# Learned estimates of DFT results for materials that may not exist (not first-principles results)

Fm-3m TaN(100) on Fm-3m K2Se(111) by ML-r2SCAN+rVV10 (remark: this method failed a lab check) -> work of separation W_sep 0.40 J/m²